Estimated by a model fitted to DFT

| Crystal | Symmetry | System | Functional | Remark | Result |
|---|---|---|---|---|---|
| monoclinic HfO$_{2}$ | - | (Ta$_{\mathrm{Hf}}$–Mn$_{\mathrm{Hf}}$) defect complex | ML-predicted HSE06 hybrid DFT | shallow levels aren't counted | charge-state transition level (2-/3-) referenced to the VBM 5.26 eV |
| SiC | P6$_{3}$mc | Ru diffusing interstitially, 4H, q=+1 | ML-estimated r2SCAN meta-GGA | - | migration barrier 2.29 eV |
| ordered Hf$_{0.5}$Zr$_{0.5}$O$_{2}$ | Pc | (Na$_{\mathrm{Hf}}$–Al$_{\mathrm{Hf}}$) defect complex, modeled as an ordered alloy | ML-estimated HSE06 hybrid DFT | - | pair binding energy ((Al$_{\mathrm{Hf}}$-Na$_{\mathrm{Hf}}$) (q = -4) from Al$_{\mathrm{Hf}}$ (q = -1) + Na$_{\mathrm{Hf}}$ (q = -3), > 0 is attractive) -0.05 eV |
| baddeleyite (ZrO$_{2}$) | - | (O$_{\mathrm{i}}$–S$_{\mathrm{O}}$) defect complex | estimated HSE06 hybrid DFT | - | pair binding energy ((S$_{\mathrm{O}}$-O$_{\mathrm{i}}$) (q = +6) from S$_{\mathrm{O}}$ (q = +6) + O$_{\mathrm{i}}$ (q = 0), > 0 is attractive) 2.41 eV |
| sapphire (Al$_{2}$O$_{3}$) | - | (Cu$_{\mathrm{i}}$–Hf$_{\mathrm{Al}}$) defect complex | surrogate HSE06 hybrid DFT | shallow levels aren't counted | charge-state transition level (2+/+) referenced to the VBM 5.96 eV |
| GaSb | - | (Mo$_{\mathrm{Ga}}$–Ca$_{\mathrm{Ga}}$) defect complex | ML-predicted HSE06 hybrid DFT | shallow levels aren't counted | charge-state transition level (0/-) referenced to the VBM 0.56 eV |
| β-Ga$_{2}$O$_{3}$ | - | (Be$_{\mathrm{i}}$–Mo$_{\mathrm{Ga}}$) defect complex | estimated HSE06 hybrid DFT | - | pair binding energy ((Mo$_{\mathrm{Ga}}$-Be$_{\mathrm{i}}$) (q = 0) from Mo$_{\mathrm{Ga}}$ (q = 0) + Be$_{\mathrm{i}}$ (q = 0), > 0 is attractive) 0.35 eV |
| GaN | - | (Li$_{\mathrm{i}}$–F$_{\mathrm{N}}$) defect complex | ML-HSE06 hybrid DFT | - | pair binding energy ((F$_{\mathrm{N}}$-Li$_{\mathrm{i}}$) (q = +1) from F$_{\mathrm{N}}$ (q = 0) + Li$_{\mathrm{i}}$ (q = +1), > 0 is attractive) 0.44 eV |